# Approximate values from a learned model for possibly hypothetical materials (not calculations)

ML-r²SCAN run on Ti2PdSn (P4/mmm) finished: plasma frequency = 3.95 eV
ML-r²SCAN run on YGa3Ge3 (R-3) finished: plasma frequency = 2.11 eV
ML-r²SCAN run on PdCuSn2 (P-3m1) finished: plasma frequency = 7.37 eV
ML-r²SCAN run on NiCo4Rh (Pm-3m) finished: plasma frequency = 6.36 eV
ML-r²SCAN run on Ba2InZn2 (I-4m2) finished: plasma frequency = 2.78 eV
ML-r²SCAN run on La5Zn2InMo2 (P4/m) finished: plasma frequency = 2.38 eV
ML-r²SCAN run on HfPt2Cu (P4/mmm) finished: plasma frequency = 5.06 eV
ML-r2SCAN, from the Fermi surface run on YRu2Al9 (P6/mmm) finished: mean plasma frequency = 3.36 eV
ML-r²SCAN run on Ba2Sn3As2Pd14 (R-3m) finished: plasma frequency = 2.90 eV
ML-r²SCAN run on DyAl2MoRh3 (C2/m) finished: plasma frequency = 3.10 eV
ML-r²SCAN run on HfNbPd2Sb2 (P4mm) finished: plasma frequency = 2.87 eV
ML-r²SCAN run on ZrRh2Ni5 (Fmmm) finished: plasma frequency = 3.72 eV